Properties predicted by machine learning for materials that may not exist (not first-principles results)

ML-HSE06 gives Cr2O10Sn (P2_1/m) a refractive index n of 1.82.

ML-r2SCAN and r2SCAN+rVV10 gives Ga7Ge6S13Te3 (C2/m) a refractive index n of 2.83.